amorphous Al53Te33Si14 oxide
functional: ML-r2SCAN+rVV10
remark: a learned potential made the glass
density: 4.0 g/cm³

Ti3PbO7 in C2
functional: ML-HSE06 hybrid DFT
electronic permittivity: 5.6

iodine in gold at 600 K
functional: ML-r2SCAN meta-GGA
free energy of segregation to grain boundaries: -0.7 eV

Co3Fe3BaK (010) surface in Imm2
functional: ML-r2SCAN meta-GGA
work function: 2.1 eV